## aminosuccinic acid [P2₁]
ML-r²SCAN+rVV10 results
bulk modulus B: 23.2 GPa

## junction between KTaₓSb₁₋ₓO₃ (x = 0.75) and YGaₓLu₁₋ₓO₃ (x = 0.25) on LaScO₃(001)
an ML model of a dielectric-dependent hybrid + SOC results
remark: this method failed a lab check
VBO (first layer − the second layer): -0.54 eV

## Co₃₉Si₁₄Cu₃₅Ta₁₂ glass
ML-r²SCAN results
remark: a learned potential made the glass; the modulus is about 15% above a fully relaxed glass's
tensile modulus: 141 GPa

## monolayer α-In2Se3 (octahedral In down) on Sn(101)
ML-r²SCAN+rVV10 results
unrelaxed W_sep: 0.48 J m⁻²

## cubic MgAl₂O₄ (110) grown on cubic PbTe (110), lattice match 3
ML-r²SCAN+rVV10 results
remark: this method failed a lab check
work of separation: 0.67 J m⁻²

## a-Be₀.₈Zr₀.₂O₁.₂/4H-SiC
ML-r²SCAN with hybrid band edges results
remark: a learned potential made the glass; this method failed a lab check
electron barrier height: 1.31 eV

## Ag₃Sn₂Te₄ [C2/c]
ML-r²SCAN+rVV10 results
remark: without LO-TO splitting
ω_max(Γ): 159 cm-1

## K (110)–Al-terminated Ti₂AlN (0001) interface
ML-r²SCAN+rVV10 results
remark: this method failed a lab check
work of separation: 0.81 J m⁻²